Estimates for ideal, clean interfaces

interface between Au(001) and C-terminated Ti3AlC(111)
functional: ML-r²SCAN+rVV10
remark: this method has passed no lab check, and failed one on pairs that react
work of separation: 3 J/m²

Sr2ZnN2(110) [I4/mmm] on top of MgGeN2(120) [Pna21]
functional: ML-r²SCAN+rVV10
work of separation: 1.3 J/m²

Ba2NF(01-12) [R-3m] on top of ScVO4(100) [I41/amd]
functional: ML-r²SCAN+rVV10
work of separation: 0.6 J/m²

ZrSiSe(001) [P4/nmm] on top of BaSiF6(10-10) [R-3m]
functional: ML-r²SCAN+rVV10
remark: this method failed a lab check: work of separation
work of separation: 0.2 J/m²

Zr3Ge(100) [P42/n] on top of LiBr(100) [Fm-3m]
functional: ML-r²SCAN+rVV10
remark: this method failed a lab check: work of separation
work of separation: 0.8 J/m²

LaRu2(111) [Fd-3m] on top of HoRh(111) [Pm-3m]
functional: ML-r²SCAN+rVV10
work of separation: 3.1 J/m²

Fm-3m Ag(111) on Pbcn MgNb2O6(010)
functional: ML-r²SCAN+rVV10
remark: this method failed a lab check: work of separation
work of separation: 0.8 J/m²

Ta2C(01-11) [P-3m1] on top of LaRh2(100) [Fd-3m]
functional: ML-r²SCAN+rVV10
work of separation: 4 J/m²